Rough figures, taken from calculations and perturbed at random

baddeleyite (zirconium(IV) oxide), (Al_Zr–Ta_Zr) defect complex by approximate HSE06 (remark: the host may rearrange around Al_Zr–Ta_Zr(+2); the host may rearrange around Al_Zr(+1)) -> binding energy (positive if they attract) (Al_Zr(+1) + Ta_Zr(+1) → Al_Zr–Ta_Zr(+2)) -0.33 eV
β-trisilicon tetranitride, (C_N–O_i) defect complex by approximate HSE06 (remark: the host may rearrange around C_N–O_i(-3); the host may rearrange around O_i(-2)) -> binding energy (positive if they attract) (C_N(-1) + O_i(-2) → C_N–O_i(-3)) -0.54 eV
monoclinic HfO2 [P21/c], Si on Hf's site next to interstitial N by approximate HSE06 -> transition level above valence band (+1/-1) 2.79 eV
monoclinic ordered Hf0.5Zr0.5O2 [Pc], (Al_Zr–Sr_Hf) defect complex, ordered alloy by approximate HSE06 -> binding energy (positive if they attract) (Al_Zr(-1) + Sr_Hf(-2) → Al_Zr–Sr_Hf(-3)) 0.06 eV
rhombohedral yttrium oxide fluoride (YOF) [R-3m], interstitial Ni diffusion, rhombohedral, neutral charge state by approximate r2SCAN -> migration barrier (within the (0 0 1) plane) 1.05 eV
wurtzite gallium mononitride, (Al_Ga–C_Ga) defect complex by approximate HSE06 -> binding energy (positive if they attract) (Al_Ga(0) + C_Ga(+2) → Al_Ga–C_Ga(+2)) -0.23 eV
h-BN [P63/mmc], Be on B's site next to C on B's site by approximate HSE06 -> binding energy (positive if they attract) (Be_B(-1) + C_B(+1) → Be_B–C_B(0)) 1.52 eV
WSe2 [P63/mmc], K migration by the interstitial mechanism, bulk 2H, charge +1 by approximate r2SCAN (remark: r2SCAN's barrier changed by -0.31 eV from the smaller supercell to the larger, so it may not be converged in the cell's size) -> migration barrier (within the (0 0 1) plane) 1.87 eV
zinc-blende Si0.5Ge0.5, (B_Ge–V_Ge) defect complex, ordered alloy by approximate HSE06 (remark: B_Ge–v_Ge(0) can rearrange into a lower defect; B_Ge–v_Ge(-1) can rearrange into a lower defect) -> transition level above valence band (0/-1) 0.39 eV
3C-SiC [F-43m], vanadium (V, which isn't a vacancy) on Si's site by approximate HSE06 -> transition level above valence band (0/-1) 2.1 eV
θ-Al2O3 [C2/m], Mg on Al's site next to interstitial H by approximate HSE06 -> binding energy (positive if they attract) (Mg_Al(-1) + H_i(-1) → Mg_Al–H_i(-2)) -0.47 eV
diamond cubic elemental silicon [Fd-3m], (B_Si–Si_i) defect complex by approximate HSE06 -> binding energy (positive if they attract) (B_Si(-1) + Si_i(0) → B_Si–Si_i(-1)) 0.51 eV
HfSiO4 [I41/amd], Ti on Hf's site next to a vacancy of O by approximate HSE06 -> binding energy (positive if they attract) (Ti_Hf(-1) + v_O(0) → Ti_Hf–v_O(-1)) 0.26 eV
zinc-blende gallium monoarsenide [F-43m], (O_As–Te_As) defect complex by approximate HSE06 (remark: the host may rearrange around O_As–Te_As(0)) -> binding energy (positive if they attract) (between neutral defects) 1.14 eV
anatase TiO2 [I41/amd], vacancy of Ti next to interstitial H by approximate HSE06 (remark: the host may rearrange around v_Ti–H_i(+1); the host may rearrange around v_Ti(0)) -> binding energy (positive if they attract) (v_Ti(0) + H_i(+1) → v_Ti–H_i(+1)) 0.91 eV
α-germanium, (V_Ge–Li_i) defect complex by approximate HSE06 (remark: the atom fills the vacancy) -> transition level above valence band (0/-1) 0.55 eV
wurtzite zinc monoxide [P63mc], (Li_Zn–Li_i) defect complex by approximate HSE06 (remark: Li_Zn probably holds its hole too weakly here) -> binding energy (positive if they attract) (Fermi level at the conduction band's bottom) 0.89 eV
hexagonal beryllium monoxide (BeO) [P63mc], interstitial Si diffusion, wurtzite, 4+ charge state by approximate r2SCAN (remark: In r2SCAN another form that isn't compact lies up to 0.5 eV below the one that the barrier counts from) -> migration barrier (within the (0 0 1) plane) 2.61 eV
alpha-quartz SiO2 [P3221], Al on Si's site next to a vacancy of O by approximate HSE06 -> binding energy (positive if they attract) (Fermi level at mid-gap) 0.21 eV
zinc-blende indium monophosphide [F-43m], (Cd_In–Cd_In) defect complex by approximate HSE06 -> binding energy (positive if they attract) (Cd_In(-1) + Cd_In(-1) + h⁺ → Cd_In–Cd_In(-1)) 0.26 eV
cubic red copper oxide (Cu2O) [Pn-3m], interstitial Sn diffusion, cuprite, neutral charge state by approximate r2SCAN (remark: The lowest form's or the saddle's largest moves, in the smaller cell and then in HSE06, add up to over 0.8 Å, so HSE06's value is less sure) -> migration barrier (in all three dimensions) 0.73 eV
orthorhombic disilicon dinitride oxide (Si2N2O) [Cmc21], (N_O–N_O) defect complex by approximate HSE06 -> binding energy (positive if they attract) (Fermi level at the conduction band's bottom) -0.81 eV
wurtzite AlN [P63mc], C on N's site next to Ga on Al's site by approximate HSE06 -> binding energy (positive if they attract) (between neutral defects) -0.3 eV
rutile germanium(IV) oxide, (Ga_Ge–Si_Ge) defect complex by approximate HSE06 -> transition level above valence band (+1/0) 0.36 eV